Estimates for ideal, clean interfaces

When trigonal HfS$_2$ (0001) on TiO$_2$ (110) [P4$_2$/mnm] is calculated with ML-estimated r2SCAN+rVV10, the work of separation per unit area is 0.28 J m-2.